Estimates, from a fitted model

Columns: ML-estimated formation enthalpy [eV/at.]; ML-estimated melting temperature T_m [kelvin]; ML-estimated thermal conductivity [W/(m K)]; ML-estimated characteristic Debye temperature [K]; ML-estimated average atomic volume [Å³]
La₃CuH₃Br₈ = -1.7 854 1.01 170 25.3
cubic PbI (Fm3̄m) = -0.50 672 3.84 100 38.1
LuBiO3 = -2.5 1710 1.67 280 14.73
Al₂HgBr₈ = -1.2 430 0.463 110 33.4
Mn₁₂P₅ = -0.50 1371 3.85 440 12.20
Li6Ta3BiSe3O21 = -2.0 1189 1.49 370 12.61
TaH₄BrO₄ = -1.6 663 1.46 260 12.23
Ba10Lu6O19 = -3.3 2013 1.61 280 18.04